NbNiTeSe (Pmna) was studied in ML-r2SCAN+rVV10, where its minimum unscreened ħω_p over polarizations equals 0.96 eV.

Within ML-r2SCAN+rVV10, Sr2CaAl2Sb4 (Imma) is found to have a minimum unscreened ħω_p over polarizations of 0.82 eV.

Bi6GeSe3S2 (No. 12) was studied in ML-r²SCAN, where its minimum unscreened ħω_p over polarizations equals 1.40 eV.

Y4Pt3Cu (Pmm2) was studied in ML-r²SCAN, where its minimum unscreened ħω_p over polarizations equals 2.88 eV.

Within ML-r²SCAN, intermetallic Ba2Mg5In5 (No. 47) is found to have a minimum unscreened ħω_p over polarizations of 4.03 eV.

Within ML-r²SCAN, the calcium aluminum silicide CaAlSi (No. 194) is found to have a minimum unscreened ħω_p over polarizations of 2.86 eV.

Within ML-r²SCAN, intermetallic Ta4NiIr5 (No. 123) is found to have a minimum unscreened ħω_p over polarizations of 3.99 eV.

Within ML-r²SCAN, intermetallic TiMnAl (No. 189) is found to have a minimum unscreened ħω_p over polarizations of 2.12 eV.